Machine-learning estimates, not calculations

crystal  space group  case  method  remark  result
hafnium silicate (HfSiO4)  I41/amd  Ti atom occupying a Hf lattice site neighboring a Re atom occupying a Si lattice site  estimated HSE06  -  binding energy (positive if they attract) (Fermi level at the conduction band's bottom) -1.05 eV
α-quartz silica  -  Ca atom occupying a Si lattice site neighboring a Be atom occupying a Si lattice site  surrogate HSE06  -  binding energy (positive if they attract) (Be_Si(-2) + Ca_Si(-2) → Be_Si–Ca_Si(-4)) -2.41 eV
monoclinic zirconia  P21/c  La atom occupying a Zr lattice site neighboring an As atom occupying an O lattice site  ML-HSE06  shallow levels aren't counted  transition level above valence band (+2/+1) 2.33 eV
Si2N2O  Cmc21  Sn migration by the interstitial mechanism, orthorhombic, charge +2  ML-r²SCAN  -  migration barrier 0.9 eV
silicon (Si)  -  Na in an interstitial position neighboring a P substitutional  surrogate HSE06  -  binding energy (positive if they attract) (between neutral defects) 0.07 eV
germanium (Ge)  -  O in an interstitial position neighboring N in an interstitial position  surrogate HSE06  shallow levels aren't counted  transition level above valence band (0/-1) 0.62 eV
m-hafnium oxide  -  Li in an interstitial position neighboring a P atom occupying a Hf lattice site  ML-HSE06  -  binding energy (positive if they attract) (P_Hf(+1) + Li_i(+1) → P_Hf–Li_i(+2)) 0.53 eV
anatase TiO2  I41/amd  As on Ti's site next to a vacancy of Ti  estimated HSE06  -  binding energy (positive if they attract) (As_Ti(+1) + v_Ti(-4) → As_Ti–v_Ti(-3)) 0.74 eV
4H-silicon carbide  P63mc  vacant C site neighboring an Ag atom occupying a Si lattice site  ML-predicted HSE06  shallow levels aren't counted  transition level below conduction band (-1/-2) 0.49 eV
α-tin monoxide  -  Na atom occupying a Sn lattice site neighboring a Mn atom occupying a Sn lattice site  ML-estimated HSE06  -  binding energy (positive if they attract) (Mn_Sn(0) + Na_Sn(-1) → Mn_Sn–Na_Sn(-1)) 0.12 eV
zinc-blende ZnS  F-43m  diffusion of interstitial Be, q=0  ML-HSE06  -  migration barrier 0.92 eV
HZO (HfZrO4)  Pc  P atom occupying a Zr lattice site neighboring a Ge atom occupying a Hf lattice site, ordered alloy phase  ML-estimated HSE06  -  binding energy (positive if they attract) (between neutral defects) 0.74 eV